A fitted model's guesses for real and hypothetical materials (not calculations).

Calculations on TlCrCo in Immm, No. 71 with ML-DFT-r2SCAN yield a reflectivity at 633 nm of 57.3 %.